Properties predicted by machine learning for real and hypothetical materials (not calculations):

BaSr2MgGe5O14 (space group C2/m, monoclinic) by ML-r²SCAN + SOC → band gap E_g including spin-orbit coupling (r2SCAN) 4.08 eV
C12H9F6N4As (space group P21, monoclinic) by ML-r²SCAN + SOC → band gap E_g including spin-orbit coupling (r2SCAN) 3.74 eV
AsSe6IH6 (space group P2/c, monoclinic) by ML-r²SCAN + SOC → band gap E_g including spin-orbit coupling (r2SCAN) 1.55 eV
Rb3Tm2SbTe6 (space group P63mc, hexagonal) by ML-r²SCAN + SOC (remark: 4f levels left out) → band gap E_g including spin-orbit coupling (r2SCAN) 1.55 eV
Si8H14ClN3O4S (space group P21, monoclinic) by ML-r²SCAN + SOC → band gap E_g including spin-orbit coupling (r2SCAN) 4.94 eV
SrPb(OH)2F2 (space group P-1) by ML-r²SCAN + SOC → band gap E_g including spin-orbit coupling (r2SCAN) 3.95 eV
Ba2BiLaTi2O9 (space group Cmmm) by ML-r²SCAN + SOC → band gap E_g including spin-orbit coupling (r2SCAN) 2.14 eV
Cs3In2As3 (space group Cmme, orthorhombic) by ML-r²SCAN + SOC → band gap E_g including spin-orbit coupling (r2SCAN) 1.05 eV
Cd2(AsO4)F (space group C2/c, monoclinic) by ML-r²SCAN + SOC → band gap E_g including spin-orbit coupling (r2SCAN) 2.48 eV
Sr6Hf2Ag7As3O21 (space group P21/c) by ML-r²SCAN + SOC → band gap E_g including spin-orbit coupling (r2SCAN) 1.55 eV
V2ZnGa2Ni2O11 (space group P-3m1, trigonal) by ML-r²SCAN + SOC → band gap E_g including spin-orbit coupling (r2SCAN) 2.04 eV
LiTa(PO4)2 (space group P-3, trigonal) by ML-r²SCAN + SOC → band gap E_g including spin-orbit coupling (r2SCAN) 3.93 eV
TlLaOS (space group R-3m, rhombohedral) by ML-r²SCAN + SOC → band gap E_g including spin-orbit coupling (r2SCAN) 1.95 eV
Mg2MoO4(ZrO3) (space group P21, monoclinic) by ML-r²SCAN + SOC → band gap E_g including spin-orbit coupling (r2SCAN) 3.24 eV
Y3Si6WN13 (space group Cm, monoclinic) by ML-r²SCAN + SOC → band gap E_g including spin-orbit coupling (r2SCAN) 2.58 eV
Be17H16ClRuO (space group P21, monoclinic) by ML-r²SCAN + SOC → band gap E_g including spin-orbit coupling (r2SCAN) 0.92 eV
CdInGaTeS3 (space group P1) by ML-r²SCAN + SOC → band gap E_g including spin-orbit coupling (r2SCAN) 1.78 eV
Tl2SnMoO6 (space group R3, rhombohedral) by ML-r²SCAN + SOC → band gap E_g including spin-orbit coupling (r2SCAN) 1.49 eV
C4H4CdN3O3 (space group Pnma) by ML-r²SCAN + SOC → band gap E_g including spin-orbit coupling (r2SCAN) 3.04 eV
SbO(VO4) (space group Fddd, orthorhombic) by ML-r²SCAN + SOC → band gap E_g including spin-orbit coupling (r2SCAN) 2.44 eV
HgZrI2 (space group R3m, rhombohedral) by ML-r²SCAN + SOC → band gap E_g including spin-orbit coupling (r2SCAN) 0.51 eV
BeBi4O9 (space group P2/c, monoclinic) by ML-r²SCAN + SOC → band gap E_g including spin-orbit coupling (r2SCAN) 1.47 eV
BaBGaS4 (space group Pnma) by ML-r²SCAN + SOC → band gap E_g including spin-orbit coupling (r2SCAN) 3.05 eV
BaLaTcN4 (space group P21/m, monoclinic) by ML-r²SCAN + SOC → band gap E_g including spin-orbit coupling (r2SCAN) 2.25 eV
RbKVTe2S (space group C2/m) by ML-r²SCAN + SOC → band gap E_g including spin-orbit coupling (r2SCAN) 0.77 eV
Be19Si6Ge7P3N35 (space group P-1, triclinic) by ML-r²SCAN + SOC → band gap E_g including spin-orbit coupling (r2SCAN) 3.98 eV
Ba2YSbO6 (space group Fm-3m, cubic) by ML-r²SCAN + SOC → band gap E_g including spin-orbit coupling (r2SCAN) 4.86 eV
C8H8Cl2As2 (space group P21/c, monoclinic) by ML-r²SCAN + SOC → band gap E_g including spin-orbit coupling (r2SCAN) 3.03 eV
C4H9N (space group P21/c, monoclinic) by ML-r²SCAN + SOC → band gap E_g including spin-orbit coupling (r2SCAN) 4.87 eV
RbBaP (space group P4/nmm, tetragonal) by ML-r²SCAN + SOC → band gap E_g including spin-orbit coupling (r2SCAN) 1.08 eV
Rb2HgTe2 (space group Ibam) by ML-r²SCAN + SOC → band gap E_g including spin-orbit coupling (r2SCAN) 1.42 eV
K10Zr2P4S2O21 (space group P-1) by ML-r²SCAN + SOC → band gap E_g including spin-orbit coupling (r2SCAN) 4.31 eV